ML-r²SCAN+rVV10 predicts that TiSi2(010) (Cmcm)/monoclinic Ga2O3(100) (remark: this method failed a lab check) has a W_sep of 1.52 J/m2. ML-r²SCAN+rVV10 predicts that Fm-3m Au(110) on P63/mmc Ti(10-10) (remark: this method failed a lab check) has a W_sep of 4.45 J/m2.